1. Sr2CuSnO6 in I4/m, No. 87: ML-r2SCAN Fermi-level density of states g(EF) in the presence of SOC 0.288 per eV per atom
2. Cs2SnF4 in Cmcm, No. 63: ML-HSE06 estimated smallest direct gap 2.81 eV